Surrogate-model predictions

Within estimated HSE06, the P<sub>La</sub>–S<sub>O</sub> complex in hexagonal lanthana is found to have a pair binding energy for P<sub>La</sub><sup>+2</sup> + S<sub>O</sub><sup>+2</sup> → (P<sub>La</sub>–S<sub>O</sub>)<sup>+4</sup> (positive if bound) of 0.91 eV.
Within ML-HSE06, Se on O's site next to W on Hf's site in monoclinic HfO2 (P21/c) (remark: shallow levels aren't counted) is found to have a (0/-1) thermodynamic transition level below the conduction band edge of 1.13 eV.
Within surrogate HSE06, the I<sub>N</sub>–O<sub>N</sub> complex in aluminum nitride (AlN) is found to have a pair binding energy for I<sub>N</sub><sup>+2</sup> + O<sub>N</sub><sup>+1</sup> → (I<sub>N</sub>–O<sub>N</sub>)<sup>+3</sup> (positive if bound) of -0.77 eV.
The C<sub>O</sub>–Na<sub>i</sub> complex in alpha-aluminum oxide (No. 167) was studied in ML-HSE06, where its pair binding energy for neutral pair from neutral constituents (positive if bound) equals 5.23 eV.
The Te<sub>P</sub>–Ni<sub>i</sub> complex in gallium phosphide (GaP) was studied in estimated HSE06 (remark: shallow levels aren't counted), where its (+2/+1) thermodynamic transition level below the conduction band edge equals 2.15 eV.
Within ML-predicted HSE06, the O<sub>C</sub>–Zr<sub>C</sub> complex in diamond (carbon) is found to have a pair binding energy for O<sub>C</sub><sup>0</sup> + Zr<sub>C</sub><sup>0</sup> → (O<sub>C</sub>–Zr<sub>C</sub>)<sup>0</sup> (positive if bound) of 3.79 eV.
The Li<sub>Zr</sub>–Sr<sub>Zr</sub> complex in m-zirconium dioxide was studied in ML-estimated HSE06, where its pair binding energy for Li<sub>Zr</sub><sup>-3</sup> + Sr<sub>Zr</sub><sup>-2</sup> → (Li<sub>Zr</sub>–Sr<sub>Zr</sub>)<sup>-5</sup> (positive if bound) equals -0.73 eV.
The Al<sub>Ga</sub>–Ga<sub>As</sub> complex in gallium arsenide (GaAs) was studied in surrogate HSE06, where its pair binding energy for Al<sub>Ga</sub><sup>0</sup> + Ga<sub>As</sub><sup>-1</sup> → (Al<sub>Ga</sub>–Ga<sub>As</sub>)<sup>-1</sup> (positive if bound) equals 0.1 eV.